Values estimated by a neural network for known or invented materials:

a-Ga0.18As0.08S0.74
functional: ML-r2SCAN+D3
remark: a learned potential made the glass
E_form: -0.2 eV atom⁻¹

a-Ge0.09Si0.15Te0.51Se0.25
functional: ML-r2SCAN+D3
remark: a learned potential made the glass
E_form: -0.1 eV atom⁻¹

amorphous Si94Y6 oxynitride with 33% N
functional: ML-r²SCAN
remark: a learned potential made the glass
E_form: -2.2 eV atom⁻¹

a-SiTiOxNy (Si:Ti = 87:13, O:N = 71:29)
functional: ML-r²SCAN
remark: a learned potential made the glass
E_form: -2.3 eV atom⁻¹

a-Ga0.26Si0.17Te0.12Se0.45
functional: ML-r2SCAN+D3
remark: a learned potential made the glass
E_form: -0.4 eV atom⁻¹

a-SiMgOxNy (Si:Mg = 58:42, O:N = 93:7)
functional: ML-r²SCAN
remark: a learned potential made the glass
E_form: -2.8 eV atom⁻¹

amorphous Ge40As15S45
functional: ML-r2SCAN+D3
remark: a learned potential made the glass
E_form: -0.1 eV atom⁻¹

a-Ga0.05Sb0.26Se0.11S0.58
functional: ML-r2SCAN+D3
remark: a learned potential made the glass
E_form: -0.2 eV atom⁻¹

a-Si0.19Sb0.41Te0.16Se0.24
functional: ML-r2SCAN+D3
remark: a learned potential made the glass
E_form: 0.0 eV atom⁻¹

a-AlYOxNy (Al:Y = 80:20, O:N = 91:9)
functional: ML-r²SCAN
remark: a learned potential made the glass
E_form: -3.1 eV atom⁻¹

amorphous Si34S29Sb37
functional: ML-r2SCAN+D3
remark: a learned potential made the glass
E_form: -0.1 eV atom⁻¹

amorphous Al45Si35Ti20 oxide
functional: ML-r²SCAN
remark: a learned potential made the glass
E_form: -3.0 eV atom⁻¹